Machine-learning estimates, not calculations

Within surrogate HSE, a defect pair of Hf-site Zr and Hf-site Fe in baddeleyite-type hafnium(IV) oxide is found to have a complex binding energy ((Fe_{Hf}–Zr_{Hf})^0 from Fe_{Hf}^0 + Zr_{Hf}^0, positive means attraction) of 0.03 eV.

Within surrogate HSE, a defect pair of La-site Si and Al-site Ba in rhombohedral perovskite lanthanum aluminium oxide is found to have a complex binding energy (EF at the CBM, positive means attraction) of 0.04 eV.